Within ML-DFT (r2SCAN), monoclinic V4Pd2C3 (No. 12) is found to have a size of the spin polarisation at Fermi level of 1 %.